Surrogate-model predictions

| Compound | Theory | Remark | Result |
|---|---|---|---|
| P-6m2 TaN(10-10) on Pm-3m CsPbBr3(110) | ML-predicted r2SCAN+rVV10 | this method failed a lab check: work of separation | separation work 0.4 J m⁻² |
| Im-3m W(100) on P-421m BaSe3(001) | ML-predicted r2SCAN+rVV10 | this method failed a lab check: work of separation | separation work 3.05 J m⁻² |
| cubic ScPt3 (110) covered by AlB2-type ThNi2 (10-10) | ML-predicted r2SCAN+rVV10 | - | separation work 4.88 J m⁻² |
| hexagonal PtSb (10-11) covered by cubic RuAl (110) | ML-predicted r2SCAN+rVV10 | - | separation work 2.77 J m⁻² |
| F-43m ZnTe(110) on Fd-3m ZnRh2O4(110) | ML-predicted r2SCAN+rVV10 | - | separation work 1.55 J m⁻² |
| orthorhombic PtGe (011) covered by tetragonal Sn (100) | ML-predicted r2SCAN+rVV10 | - | separation work 1.29 J m⁻² |
| hexagonal Nb2GaC (0001) covered by L12 ThRh3 (100) | ML-predicted r2SCAN+rVV10 | - | separation work 5.62 J m⁻² |
| orthorhombic MoP2 (010) covered by hexagonal NbN (10-10) | ML-predicted r2SCAN+rVV10 | - | separation work 0.88 J m⁻² |
| Fd-3m HfMo2(100) on Pm-3m TmAu(100) | ML-predicted r2SCAN+rVV10 | - | separation work 3.61 J m⁻² |
| A15 Nb3Au (100) covered by tetragonal BaNb4O6 (100) | ML-predicted r2SCAN+rVV10 | - | separation work 3.12 J m⁻² |
| Ca (111)/MoO2 (010) interface | ML-predicted r2SCAN+rVV10 | this method has passed no lab check, and failed one on pairs that react | ideal work of separation (W_sep) 3.16 J m⁻² |
| P63/mmc Zn(0001) on I4/mmm Ba4Sb2O(001) | ML-predicted r2SCAN+rVV10 | this method failed a lab check: work of separation | separation work 0.95 J m⁻² |